Q: What does ML-r2SCAN give for the Cu host with Ga solute at T = 800 K?
A: The segregation free energy at grain boundaries (ΔF_seg) is -0.22 eV.

Task: estimate the ML-r2SCAN result for the Ta host with Re solute at T = 500 K.
Answer: segregation free energy at grain boundaries (ΔF_seg) -0.16 eV

Q: What does ML-r2SCAN give for the Cu host with N solute at T = 850 K?
A: The segregation free energy at grain boundaries (ΔF_seg) is -0.57 eV.

Q: What does ML-r2SCAN give for the Al host with O solute at T = 550 K?
A: The segregation free energy at grain boundaries (ΔF_seg) is -0.33 eV.

Q: What does ML-r2SCAN give for F dissolved in Co (hcp) at 650 K?
A: The segregation free energy at grain boundaries (ΔF_seg) is -1.13 eV.

Task: estimate the ML-r2SCAN result for N in Co at 700 K.
Answer: segregation free energy at grain boundaries (ΔF_seg) -0.61 eV

Q: What does ML-r2SCAN give for Li dissolved in Co (hcp) at 800 K?
A: The segregation free energy at grain boundaries (ΔF_seg) is -0.19 eV.

Q: What does ML-r2SCAN give for the Cu host with H solute at T = 900 K?
A: The segregation free energy at grain boundaries (ΔF_seg) is -0.19 eV.

Q: What does ML-r2SCAN give for Hg in Ta at 850 K?
A: The segregation free energy at grain boundaries (ΔF_seg) is -0.48 eV.

Task: estimate the ML-r2SCAN result for V in Al at 600 K.
Answer: segregation free energy at grain boundaries (ΔF_seg) -0.22 eV

Q: What does ML-r2SCAN give for the Pt host with Mg solute at T = 750 K?
A: The segregation free energy at grain boundaries (ΔF_seg) is 0.05 eV.

Task: estimate the ML-r2SCAN result for Ga in Cu at 750 K.
Answer: segregation free energy at grain boundaries (ΔF_seg) -0.22 eV